ML-r2SCAN meta-GGA predicts that a TiP/GaP (001) Schottky contact has an interfacial energy of 1.24 J m⁻².

ML-r2SCAN meta-GGA gives a TiZn<sub>3</sub>/CdZnTe<sub>2</sub> (001) Schottky contact an interfacial energy of 0.62 J m⁻².

ML-r2SCAN meta-GGA predicts that a PtSi/GaN (000-1) Schottky contact has an interfacial energy of 1.09 J m⁻².

ML-r2SCAN meta-GGA predicts that an Y<sub>3</sub>Ge<sub>5</sub>/CdZnTe<sub>2</sub> (001) Schottky contact has an interfacial energy of -0.25 J m⁻².

ML-r2SCAN meta-GGA gives Ta3B4 on AlGaAs2(001) an interfacial energy of 1.77 J m⁻².

ML-r2SCAN meta-GGA gives a HfC/β-Ga<sub>2</sub>O<sub>3</sub> (-201) Schottky contact an interfacial energy of -2.51 J m⁻².

ML-r2SCAN meta-GGA gives a CoSi<sub>2</sub>/AlGaN<sub>2</sub> (000-1) Schottky contact an interfacial energy of 1.34 J m⁻².

ML-r2SCAN meta-GGA predicts that a NiSi<sub>2</sub>/AlAs (001) Schottky contact has an interfacial energy of 0.93 J m⁻².